Estimated by a model fitted to DFT

{"formula": "R-3c ScBO3(10-14) on P3221 SiO2(10-10)", "xc": "surrogate r2SCAN+rVV10", "ideal work of separation [J m⁻²]": 2.71}
{"formula": "Pm-3m MgPd(110) on Cmce BaSiN2(010)", "xc": "surrogate r2SCAN+rVV10", "remark": "this method failed a lab check: work of separation", "ideal work of separation [J m⁻²]": 0.73}
{"formula": "TiAl(101) on Si-ended Mo3Si(110) (A15 structure)", "xc": "surrogate r2SCAN+rVV10", "remark": "this method has passed no lab check, and failed one on pairs that react", "ideal work of separation [J m⁻²]": 3.56}
{"formula": "Fm-3m Yb(100) on Fm-3m LaSb(100)", "xc": "surrogate r2SCAN+rVV10", "ideal work of separation [J m⁻²]": 1.37}
{"formula": "Pm-3m SrHg(110) on P63/mcm Zr5Si3(10-10)", "xc": "surrogate r2SCAN+rVV10", "ideal work of separation [J m⁻²]": 2.06}
{"formula": "tetragonal Cr5B3(001)/cubic ScS(100)", "xc": "surrogate r2SCAN+rVV10", "ideal work of separation [J m⁻²]": 3.1}
{"formula": "I4/mcm TiSb2(101) on Fd-3m SrPd2(100)", "xc": "surrogate r2SCAN+rVV10", "ideal work of separation [J m⁻²]": 2.12}
{"formula": "Ti-terminated Ti2SC(0001) (211 MAX structure)/Sb(0001) interface", "xc": "surrogate r2SCAN+rVV10", "remark": "this method has passed no lab check, and failed one on pairs that react", "ideal work of separation [J m⁻²]": 2.32}
{"formula": "hexagonal LaCu2(0001)/cubic ThN(111)", "xc": "surrogate r2SCAN+rVV10", "ideal work of separation [J m⁻²]": 2.84}
{"formula": "rhombohedral GaF3(0001)/tetragonal SnO2(100)", "xc": "surrogate r2SCAN+rVV10", "ideal work of separation [J m⁻²]": 1.2}
{"formula": "cubic Pd13Te3(111)/cubic LaRh2(111)", "xc": "surrogate r2SCAN+rVV10", "ideal work of separation [J m⁻²]": 3.68}
{"formula": "Ti-terminated Ti2SC(0001) (211 MAX structure)/Cd(0001) interface", "xc": "surrogate r2SCAN+rVV10", "remark": "this method has passed no lab check, and failed one on pairs that react", "ideal work of separation [J m⁻²]": 2.93}
{"formula": "HfC(110) (rock salt structure)/Ag(111) interface", "xc": "surrogate r2SCAN+rVV10", "remark": "this method has passed no lab check, and failed one on pairs that react", "ideal work of separation [J m⁻²]": 2.66}
{"formula": "P6/mmm ScB2(11-20) on Cmcm Ta3N5(110)", "xc": "surrogate r2SCAN+rVV10", "remark": "this method failed a lab check: work of separation", "ideal work of separation [J m⁻²]": 3.76}
{"formula": "hexagonal Ho(10-10)/trigonal BaMg2As2(0001)", "xc": "surrogate r2SCAN+rVV10", "remark": "this method failed a lab check: work of separation", "ideal work of separation [J m⁻²]": 1.5}
{"formula": "Pm-3m AuZn(100) on Fd-3m LiZn(100)", "xc": "surrogate r2SCAN+rVV10", "ideal work of separation [J m⁻²]": 2.81}